Estimates, from a fitted model

# ML-estimated elastic constant C11 [GPa]; ML-estimated bulk modulus K [GPa]; ML-estimated atomic volume [Å³]
Dy0.92La0.08 = 68 39.9 31.7
Au2FeGa = 151 141 15.40
Fe0.48Ni0.52 = 261 176 11.44
Bi2Co3Se2I8 = 32.5 18.2 32.8
Mg0.92Co0.08H2O2 = 142 44.6 8.09
Zn0.09Zr0.91 = 137 91 22.5
Zn4Sn8Ca3 = 78 51 24.8
Hf3O2 = 358 212 13.92
Yb2Tc2O7 = 329 180 11.67
Tb6SO12 = 226 149 13.66
Fe2.925Ca0.081Ag0.0055Mg0.0635Al1.9Si3O12 = 303 178 9.58
Sr3V2NiO9 = 192 120 12.55
Er0.75Sc0.25 = 83 45.9 29.1
GaVO4 = 223 111 11.91
BaH2S2 = 34.2 21.1 21.5
TlCaCl3 = 40.4 23.2 28.5